Estimated by a model fitted to DFT

[surrogate HSE06] SiGe, ordered as zinc blende (the real alloy is random), Mg replacing a Si atom next to a H atom at an interstitial site: binding energy (positive if they attract) (between neutral defects) = 1.69 eV
[estimated HSE06] wurtzite GaN, first-neighbour pair formed by the H_i defect and a single Cr interstitial: charge-conserving binding energy for Cr_i(+1) + H_i(+1) → Cr_i–H_i(+2) = 0.1 eV
[surrogate HSE06] α-Al2O3, first-neighbour pair formed by a single Br atom replacing O and Ga substituting for O (remark: shallow levels aren't counted): location of ε(+6/+4) above the valence band edge = 1.22 eV
[ML-estimated HSE06] monoclinic ZrO2 in P21/c, Cu_i interstitial next to interstitial O: pair binding energy at total charge +3 = -0.05 eV
[ML-predicted HSE06] InGaZnO4 in P2/m, one Fe atom in place of a host In atom and a single Ba atom replacing In side by side, an ordered alloy (remark: shallow levels aren't counted): transition level for +2/+1 relative to the VBM = 0.01 eV
[ML-predicted HSE06] cubic BN, substitutional As on the N sublattice next to a Ni_i interstitial (remark: shallow levels aren't counted): transition level above valence band (+1/0) = 3.1 eV
[ML-HSE06] fluorite CaF2, vanadium in an interstitial position next to a substitutional Sc impurity at the Ca site: E_b for neutral defects (isolated defects minus complex) = 1.07 eV
[ML-HSE06] germanium, Sb_Ge-Mn_i complex (remark: shallow levels aren't counted): +1/0 level relative to the VBM = 0.69 eV
[estimated HSE06] Si in Fd-3m, Ta_i, q = +3, diamond-cubic: diffusion barrier = 1.79 eV
[estimated HSE06] zinc-blende CdTe, interstitial Pt in the +1 charge state: migration enthalpy = 0.42 eV
[estimated HSE06] 4H-SiC, Al_C-O_C pair: neutral binding energy = 2.28 eV
[estimated r2SCAN] In2O3, N_O bound to a nearest-neighbour O vacancy, q = +3, bixbyite: migration barrier = 1.45 eV
[ML-estimated r2SCAN] orthorhombic Si2N2O, vacancy-mediated Cl_N (V_N partner) in charge state +3: diffusion barrier = 4.36 eV
[estimated HSE06] monoclinic HfO2 in P21/c, Al occupying one Hf site and Te on the O sublattice on neighbouring sites: binding energy for Al_Hf(-1) + Te_O(+6) → Al_Hf–Te_O(+5) = 4.01 eV
[ML-r2SCAN] zircon, ZrSiO4, C(i)(0): migration barrier = 1.58 eV
[ML-predicted HSE06] bixbyite Y2O3, Cu_i interstitial beside hafnium substituting for yttrium: binding energy (Fermi level at the conduction band's bottom) = 0.29 eV
[estimated r2SCAN] zinc-blende ZnS, Al(i) in the +3 charge state: kinetic barrier to long-range diffusion = 1.52 eV
[estimated HSE06] C in Fd-3m, migration of interstitial Fe, diamond-cubic, charge +2: energy barrier for diffusion (excluding formation) = 2.11 eV
[ML-estimated HSE06] BeO in P63mc, interstitial Zr with charge +4, wurtzite: diffusion barrier = 2.83 eV
[ML-HSE06] beta-Ga2O3 in C2/m, As_Ga-La_Ga pair: binding energy (positive if they attract) (Fermi level at mid-gap) = 0.25 eV
[ML-HSE06] tetragonal SnO, Ge_Sn-Na_Sn complex: pair binding energy for a Fermi level at the conduction band's bottom = 0.08 eV
[ML-HSE06] bulk 2H-WSe2, As on Se's site next to Sc on W's site: complex binding energy with E_F at mid-gap = -0.48 eV
[ML-HSE06] anatase TiO2, O monovacancy as a nearest neighbour of the Fe_Ti substitutional defect: binding energy (Fermi level at the host's own trapped hole's level) = -0.03 eV
[ML-estimated HSE06] α-quartz SiO2, N(i), q = +1: activation energy for migration = 1.68 eV